ML-r²SCAN+rVV10 with HSE06 band edges gives a film of nickel monosilicide (111) on gallium telluride (201̄) (remark: this method failed a lab check) a Schottky barrier to the conduction band of 0.7 eV.
ML-r²SCAN+rVV10 with HSE06 band edges gives a film of yttrium antimonide (100) on silver phosphate (100) (remark: this method failed a lab check) a Schottky barrier to the conduction band of 0.2 eV.
ML-r²SCAN+rVV10 with HSE06 band edges predicts that a film of chromium aluminum carbide (0001) on copper scandium oxide (101̄0) (remark: this method failed a lab check) has a Schottky barrier to the conduction band of 1.8 eV.
ML-r²SCAN+rVV10 with HSE06 band edges gives a film of antimony (011̄5) on ScAlN₂ (100) [wurtzite (11-20)] (remark: this method failed a lab check) a Schottky barrier to the conduction band of 2.1 eV.
ML-r²SCAN+rVV10 with HSE06 band edges predicts that a film of PrHg (110) on thorium disulfide (011) (remark: this method failed a lab check; 4f levels left out) has a Schottky barrier to the conduction band of -0.2 eV.
ML-r²SCAN+rVV10 with HSE06 band edges predicts that a film of MnGa (001) on tetragonal zirconia (001), coincidence cell 4 (remark: this method failed a lab check) has a Schottky barrier to the conduction band of 1.0 eV.
ML-r²SCAN+rVV10 with HSE06 band edges gives a film of ScRh₃ (110) on NaInSe₂ (101̄4) (remark: this method failed a lab check) a Schottky barrier to the conduction band of 0.1 eV.
ML-r²SCAN+rVV10 with HSE06 band edges predicts that a film of gold (100) on tin niobate (001) (remark: this method failed a lab check) has a Schottky barrier to the conduction band of 0.7 eV.
ML-r²SCAN+rVV10 with HSE06 band edges predicts that a film of scandium trialuminide (110) on magnesium scandium sulfide (110) (remark: this method failed a lab check) has a Schottky barrier to the conduction band of 0.2 eV.
ML-r²SCAN+rVV10 with HSE06 band edges predicts that a film of SrSn (111) on platinum dioxide (110) (remark: this method failed a lab check) has a Schottky barrier to the conduction band of 0.9 eV.
ML-r²SCAN+rVV10 with HSE06 band edges gives a film of gold (111) on MgO₂H₂ (0001) (remark: this method failed a lab check) a Schottky barrier to the conduction band of 5.3 eV.
ML-r²SCAN+rVV10 with HSE06 band edges predicts that a film of MgPd (110) on barium stannate (110) (remark: this method failed a lab check) has a Schottky barrier to the conduction band of -0.5 eV.